Rough figures, taken from calculations and perturbed at random

Within approximate HSE06, substitutional La on the Hf sublattice next to La replacing a Hf atom in baddeleyite-type HfO2 is found to have a fixed-charge binding energy (q = -2) of -0.27 eV.